indium(001)–monolayer MoSSe (S side down) interface / ML-r²SCAN+rVV10 / unrelaxed work of separation: 0.45 J/m²
gold(110)–monolayer germanium monosulfide interface / ML-r²SCAN+rVV10 / unrelaxed work of separation: 1.08 J/m²
zirconium silicon telluride–monolayer zirconium trisulfide interface / ML-r²SCAN+rVV10 / unrelaxed work of separation: 0.28 J/m²
monolayer GaS on Pd(100) / ML-r²SCAN+rVV10 / unrelaxed work of separation: 1.33 J/m²
niobium carbide (100)–monolayer antimony telluride interface / ML-r²SCAN+rVV10 / unrelaxed work of separation: 0.68 J/m²
monolayer TiS3 on Ru(0001) / ML-r²SCAN+rVV10 / unrelaxed work of separation: 3.02 J/m²
rhenium(0001)–monolayer h-BN interface / ML-r²SCAN+rVV10 / unrelaxed work of separation: 0.89 J/m²
copper(111)–monolayer MoSi$_{2}$N$_{4}$ interface / ML-r²SCAN+rVV10 / unrelaxed work of separation: 0.44 J/m²
scandium(0001)–monolayer bismuth oxychloride interface / ML-r²SCAN+rVV10 / unrelaxed work of separation: 5.37 J/m²
rhenium(0001)–monolayer zirconium nitride chloride interface / ML-r²SCAN+rVV10 / unrelaxed work of separation: 0.45 J/m²
monolayer ZrS2 on Mo(100) / ML-r²SCAN+rVV10 / unrelaxed work of separation: 3.11 J/m²
monolayer GeSe on AuIn2(111) / ML-r²SCAN+rVV10 / unrelaxed work of separation: 0.65 J/m²
hafnium nitride (100)–monolayer α-In$_{2}$Se$_{3}$ (octahedral indium down) interface / ML-r²SCAN+rVV10 / unrelaxed work of separation: 2.49 J/m²
Nb$_{2}$CS$_{2}$–monolayer hafnium diselenide interface / ML-r²SCAN+rVV10 / unrelaxed work of separation: 0.28 J/m²
silver(111)–monolayer tungsten diselenide interface / ML-r²SCAN+rVV10 / unrelaxed work of separation: 0.64 J/m²
nickel disilicide (111)–monolayer platinum ditelluride interface / ML-r²SCAN+rVV10 / unrelaxed work of separation: 0.76 J/m²